Estimates for ideal, clean interfaces

Zr3AlN(001)/YPt3(100); ML-estimated r2SCAN+rVV10; work of separation: 5.2 J/m²
Cu3Sn(001)/Ta4AlC3(0001); ML-estimated r2SCAN+rVV10; work of separation: 3.4 J/m²
Pm-3m LaZn(111) on P4/mmm FePd(001); ML-estimated r2SCAN+rVV10; work of separation: 3 J/m²
tetragonal MoO2(100)/Ac(100); ML-estimated r2SCAN+rVV10; work of separation: 2.7 J/m²
Ir(001) bonded to SiO2(001) (α-cristobalite structure); ML-estimated r2SCAN+rVV10 (remark: this method failed a lab check: a work of adhesion's change between two substrates); work of separation: 2.1 J/m²
TaO2(101)/ZrTe(10-11); ML-estimated r2SCAN+rVV10; work of separation: 2.2 J/m²
P63/mmc Ru(0001) on Im-3 IrSb3(110); ML-estimated r2SCAN+rVV10 (remark: this method failed a lab check: work of separation); work of separation: 2.7 J/m²
hexagonal CuAlO2(11-20)/AlGaN2(100) [wurtzite (11-20)]; ML-estimated r2SCAN+rVV10; work of separation: 2 J/m²
R-3m Ti5Al2C3(0001) on Fd-3m HfW2(110); ML-estimated r2SCAN+rVV10; work of separation: 4.4 J/m²
Tc(0001)/CoSi2(111); ML-estimated r2SCAN+rVV10; work of separation: 4.2 J/m²
R-3m Ti5Al2C3(0001) on I4/mcm Ta2Ni(211); ML-estimated r2SCAN+rVV10; work of separation: 4.7 J/m²
TbAs(100)/HgCdO2(100); ML-estimated r2SCAN+rVV10 (remark: this method failed a lab check: work of separation); work of separation: 1.5 J/m²
F-43m InP(100) on P-4m2 InGaAs2(001) [zincblende (100)]; ML-estimated r2SCAN+rVV10; work of separation: 1.8 J/m²
Pt2Ge(10-10)/YbSi2(11-21); ML-estimated r2SCAN+rVV10; work of separation: 3.2 J/m²
Pnma NiSi(111) on P63/mmc Pm(0001); ML-estimated r2SCAN+rVV10; work of separation: 3.4 J/m²
Al3Sc(111) bonded to LaInO3(100) (orthorhombic perovskite type); ML-estimated r2SCAN+rVV10 (remark: this method failed a lab check: a work of adhesion's change between two substrates); work of separation: 2 J/m²